formula & symmetry & functional & heat of formation [eV per atom] \\
\hline
UPaTi$_{2}$Mn$_{2}$O$_{2}$ & F$\bar{4}$3m & ML-r2SCAN & -1.36 \\